Machine-learning estimates, not calculations

{"compound": "Cr3Si(100) (Pm-3n)/Pa(101) (I4/mmm) interface", "method": "ML-estimated r2SCAN+rVV10", "work of separation per unit area [J m⁻²]": 4.41}
{"compound": "Fm-3m ScS(100) on Pm-3m TiIr3(110)", "method": "ML-estimated r2SCAN+rVV10", "work of separation per unit area [J m⁻²]": 3.48}
{"compound": "Nb3B4(001) (Immm)/Zr2Se(100) (Pnnm) interface", "method": "ML-estimated r2SCAN+rVV10", "work of separation per unit area [J m⁻²]": 2.68}
{"compound": "CaZn2P2(0001) (P-3m1)/AlP(111)A (F-43m) interface", "method": "ML-estimated r2SCAN+rVV10", "work of separation per unit area [J m⁻²]": 1.41}
{"compound": "TiB2(10-11) (P6/mmm)/RbSmSe2(0001) (R-3m) interface", "method": "ML-estimated r2SCAN+rVV10", "remark": "this method failed a lab check: work of separation", "work of separation per unit area [J m⁻²]": 0.41}
{"compound": "ScB2(11-20) (P6/mmm)/ZrO2(100) (P4_2/nmc) interface", "method": "ML-estimated r2SCAN+rVV10", "remark": "this method failed a lab check: work of separation", "work of separation per unit area [J m⁻²]": 3.01}
{"compound": "YGa2(11-20) (P6/mmm)/Sb2Te(0001) (P-3m1) interface", "method": "ML-estimated r2SCAN+rVV10", "work of separation per unit area [J m⁻²]": 1.11}
{"compound": "LaGa2(0001) (P6/mmm)/K2SiF6(111) (Fm-3m) interface", "method": "ML-estimated r2SCAN+rVV10", "remark": "this method failed a lab check: work of separation", "work of separation per unit area [J m⁻²]": 0.31}
{"compound": "film of Pb(111) on B-ended HfB2(0001) (aluminium diboride type)", "method": "ML-estimated r2SCAN+rVV10", "remark": "this method has passed no lab check, and failed one on pairs that react", "interface separation energy [J m⁻²]": 2.17}
{"compound": "LaH2(111) (Fm-3m)/BaCu2Se2(101) (Pnma) interface", "method": "ML-estimated r2SCAN+rVV10", "remark": "this method failed a lab check: work of separation", "work of separation per unit area [J m⁻²]": 1.42}
{"compound": "film of Na(110) on ReB2(11−20) (rhenium diboride type)", "method": "ML-estimated r2SCAN+rVV10", "remark": "this method has passed no lab check, and failed one on pairs that react", "interface separation energy [J m⁻²]": 1.83}
{"compound": "NdSe(100) (Fm-3m)/NbN(10-11) (P-6m2) interface", "method": "ML-estimated r2SCAN+rVV10", "work of separation per unit area [J m⁻²]": 2.07}